Formula  Theory  Interface energy E_int [J m-2]
interface between LaPt2 and diamond (110)  ML-DFT-r2SCAN  4.49
interface between TiGa3 and diamond (111)  ML-DFT-r2SCAN  3.04
interface between ScAu and CdZnTe2 (001)  ML-DFT-r2SCAN  -0.02
interface between Zr3Ir and O-terminated diamond (111)  ML-DFT-r2SCAN  -6.05
interface between NiSb and AlGaN2 (0001)  ML-DFT-r2SCAN  1.59
RhPb on SiGe(110)  ML-DFT-r2SCAN  -0.33
interface between Cr3Si and GaN (10-10)  ML-DFT-r2SCAN  2.59
NiSb on AlGaN2(000-1)  ML-DFT-r2SCAN  2.06
interface between La and GaP (110)  ML-DFT-r2SCAN  -3.15
interface between AuPb2 and 6H-SiC (000-1)  ML-DFT-r2SCAN  1.75
PtGe2 on GaSb(001)  ML-DFT-r2SCAN  0.50
interface between Ta5Si3 and c-BN (001)  ML-DFT-r2SCAN  4.28